Every entry in this file is a machine-learned estimate of what the listed functional would return, not a calculated or measured result. Some random noise has been added.

As for a layer of Na(110) on a substrate of bixbyite-type Sc2O3(110) with 8.8 atoms/nm² of Cl sandwiched between them (remark: not checked against measurements), the relaxed interfacial work of separation with ML-predicted r2SCAN comes out at 0.74 J/m².
Property: interfacial work of separation (both surfaces relaxed, impurity retained by the one that binds it more strongly); system: Au(111) on SrMoO4(001) (scheelite structure) with 1.4e15 Ti atoms per square centimetre between them (remark: this method failed a lab check: a work of adhesion's change between two substrates); ML-predicted r2SCAN+rVV10 value: 3.39 J/m2.
The defect-defect binding energy obtained with ML-predicted HSE06 for interstitial Sc next to the Bi_Ge substitutional defect in SiGe, ordered as zinc blende (the real alloy is random) (remark: all defects neutral) is 0.5 eV.
If ML-predicted r2SCAN is used for a single Mn interstitial placed at the LaGa2-on-Si(110) interface (remark: an idealized interface), the resulting dopant segregation energy is -1.8 eV.
If ML-predicted HSE06 is used for an empty Si lattice site in 4H-SiC after capturing an extra Cu atom between lattice sites, the resulting neutral binding energy (referenced to the two isolated neutral defects, positive if pairing is favoured) is about 6.87 eV.
ML-predicted r2SCAN puts the interface segregation energy (lowest-energy interface site minus semiconductor bulk site) for the In (body-centred tetragonal)/Si(110) heterointerface hosting the Ti interstitial (remark: an idealized interface) at about -1.12 eV.
In this work, the neutral binding energy (referenced to the two isolated neutral defects, positive if pairing is favoured) for the nearest-neighbour pair of interstitial Ta and an extra Cr atom between lattice sites in GeO2 (P42/mnm) at the ML-predicted HSE06 level is 0.4 eV.
For Ta occupying one Si site and Ta substituting for Si side by side in silicon, the neutral complex binding energy at the ML-predicted HSE06 level of theory is about 2.36 eV.
Note that the ML-predicted r2SCAN interface segregation energy (lowest-energy interface site minus semiconductor bulk site) for the Mo interstitial placed at the Pt3Si-on-Ge(111) interface (remark: an idealized interface) is -2.5 eV.
The ML-predicted HSE06 result for the association energy (energy released on pairing, with all species neutral) of a pair of adjacent defects in zinc-blende BAs comprising substitutional Re on the B site and Pt substituting for B is 0.90 eV.
In ML-predicted HSE06, the defect-defect binding energy associated with a defect pair in SiGe, ordered as zinc blende (the real alloy is random) with Ta occupying one Si site next to an interstitial Cu atom (remark: all defects neutral) is 0.5 eV.
The defect-defect binding energy that ML-predicted HSE06 assigns to a single Cu interstitial and Si substituting for Ge side by side in germanium (remark: all defects neutral) is 0.3 eV.
